Machine-learned estimates follow: all values approximate what the named method would give, and none is a calculation or measurement. Some random noise has been added.

We consider P<sub>Si</sub>–Mn<sub>i</sub> in zinc-blende SiGe (F-43m, #216, compositionally ordered alloy), for which the ML-HSE06 binding energy (positive if they attract) (between neutral defects) is 0.5 eV.
At the ML-r²SCAN+rVV10 level, the separation energy per unit area (after relaxation, impurity kept on the side that minimizes the energy) for the platinum(001)-on-gallium phosphate (01-12) interface carrying 5.2 atoms/nm² of S (remark: this method failed a lab check: a work of adhesion's change between two substrates) is 0.3 J/m2.
ML-HSE06 | B-site vanadium paired with B-site Mo in zinc-blende boron monoarsenide | binding energy (positive if they attract) (between neutral defects) | about 2.14 eV
With exchange and correlation described by ML-r2SCAN, the relaxed work of separation for lanthanum oxyorthosilicate (100) coated with rhodium(111), with Al at 6.7 atoms per nm² at the boundary (remark: not checked against measurements) is about 1.06 J/m2.
